Values estimated by a neural network for materials that may not exist (not calculations)

formula  system  method  heat of solution from its element [eV]
Mo  dilute Zn impurity  ML-DFT-r2SCAN  0.47
bcc Ta  dilute Sb impurity  ML-DFT-r2SCAN  -0.46